Q: What does ML-r2SCAN+rVV10 with HSE06 band edges give for rhombohedral RbLuS₂ (0001)/cubic GaAs (110)?
A: The valence-band edge of RbLuS₂ above that of GaAs is 0.94 eV.

Task: estimate the ML-r2SCAN+rVV10 with HSE06 band edges result for cubic BaF₂ (111)/cubic CaTe (100).
Answer: valence-band edge of BaF₂ above that of CaTe -5.60 eV

Q: What does ML-r2SCAN+rVV10 with HSE06 band edges give for tetragonal YPO₄ (110)/tetragonal TeO₂ (101)?
A: The valence-band edge of YPO₄ above that of TeO₂ is -1.22 eV.

Q: What does ML-r2SCAN+rVV10 with HSE06 band edges give for CaFe2O4-type SrY₂O₄ (100)/rhombohedral MoS₂ (0001)?
A: The valence-band edge of SrY₂O₄ above that of MoS₂ is 0.11 eV.